WMoSe2S2 (P-6m2), As on Se's site, in the growth that favours it most
functional: ML-r2SCAN+rVV10 with HSE06 band edges
remark: further charges may be stable
midgap formation energy: 0.5 eV

RuP$_3$ (P-1, triclinic), N atom occupying a P lattice site, growth conditions giving the lowest defect formation energy
functional: ML-r2SCAN with HSE06 band edges
remark: further charges may be stable
midgap formation energy: 1.9 eV

Ga$_2$HfSb$_2$Te$_6$ (P2$_1$, monoclinic), Na interstitial, growth conditions giving the lowest defect formation energy
functional: ML-r2SCAN with HSE06 band edges
remark: further charges may be stable
midgap formation energy: 0.8 eV

Hf$_2$Se$_3$S (Pmn2$_1$, orthorhombic), F atom occupying a S lattice site, growth conditions giving the lowest defect formation energy
functional: ML-r2SCAN with HSE06 band edges
remark: further charges may be stable
midgap formation energy: 0.6 eV

Cu$_2$MgSiSe$_3$Nb (Cm, monoclinic), P atom occupying a Si lattice site, growth conditions giving the lowest defect formation energy
functional: ML-r2SCAN with HSE06 band edges
remark: further charges may be stable
midgap formation energy: 1.3 eV

SnCdNaKS$_4$ (I-4, tetragonal), B atom occupying a Sn lattice site, growth conditions giving the lowest defect formation energy
functional: ML-r2SCAN+rVV10 with HSE06 band edges
remark: further charges may be stable
midgap formation energy: 1.2 eV

Bi$_2$O$_5$Se (Aem2, orthorhombic), N atom occupying an O lattice site, growth conditions giving the lowest defect formation energy
functional: ML-r2SCAN+rVV10 with HSE06 band edges
remark: further charges may be stable
midgap formation energy: 3.0 eV

FeVO$_4$ (iron vanadate) (I4$_1$md, tetragonal), O vacancy, growth conditions giving the lowest defect formation energy
functional: ML-r2SCAN with HSE06 band edges
remark: further charges may be stable
midgap formation energy: -0.6 eV